Task: estimate the ML-r²SCAN result for CaScIn (P4/nmm).
Answer: solar absorptivity of the opaque material 49.4 %

Task: estimate the ML-r²SCAN result for La4Cu2Ni3Sn8Rh3 (P4mm).
Answer: solar absorptivity of the opaque material 44.5 %